Learned estimates of DFT results for real and hypothetical materials (not first-principles results).

ML-r2SCAN meta-GGA run on monoclinic Al2IrO5 [C2/m, no. 12] finished: formation energy = -2.29 eV/atom
ML-r2SCAN meta-GGA run on Y3Ga5SnO14 [P321] finished: hole mass = 6.1 m_e
ML-HSE06 hybrid DFT run on tetragonal CaTe2O5 [P4_2/nbc, no. 133] finished: predicted band gap = 3.99 eV
ML-r2SCAN meta-GGA run on Zr7Rh3 [P63mc] finished: plasma frequency = 1.79 eV
ML-G0W0 with spin-orbit coupling run on rhombohedral AlGe2P [R3m, no. 160] finished: predicted band gap = 1.25 eV
ML-r2SCAN+rVV10 with HSE06 band edges run on rhombohedral MoTe2 [R3m, no. 160], antimony substitutional on tellurium (remark: further charges may be stable) finished: transition level above valence band (0/-1) = 0.07 eV
ML-r2SCAN with HSE06 band edges run on Zr6FeAl2 on β-Ga2O3(010) (remark: this method failed a lab check) finished: electron barrier = 0.11 eV
ML-r2SCAN meta-GGA run on monoclinic KYMnWO6 [P2_1, no. 4] finished: shear modulus = 50 GPa